Values estimated by a neural network for materials that may not exist:

Ba-Zn-In compound Ba2Zn2In [Immm, orthorhombic]
functional: ML-DFT-r2SCAN
unscreened plasma frequency: 3.26 eV

ZnZr6S4 (zinc zirconium sulfide) [Cmcm, orthorhombic]
functional: ML-DFT-r2SCAN
unscreened plasma frequency: 2.53 eV